Estimates, from a fitted model

# ML-estimated modulus of compression [GPa]
CaY2S4: 69
Li0.25Na0.75F: 50
Zr10Ga6N: 119
ZnAl2H8 (P-4n2): 14.7
NiN2: 208
Ba2Os2O7 (Fd-3m): 122
Mn2.46In0.54O4 (Fd-3m, cubic): 168
GdSiAu: 100
Lu4Te3Ge2O7: 87
InSiS3: 36.0
HfNbZrMn: 126
NbClSi: 70
Zn0.93Fe0.07Se: 63
ZnLa2O4: 116
Mo3La5.69Te1.31: 47.4
BaInO3: 119
Hf0.97Sb0.03Ga3: 102
NiGeO3: 203
ErCrAs3: 101
LaNd2Bi14NO28: 71
Hf3Te4: 65
YZn3Fe4P18: 115
BaSr7O12: 81
Cs0.25Yb0.75Se: 43.1
OBr: 8.9
YRu4As12: 133
LiCo2Cl5: 23.9
Lu3Ni10Rh3B2: 183
LiFeS2: 45.2
MoO: 228
YbNbAlC: 131
Ca3Sn4Pt2S15: 44.0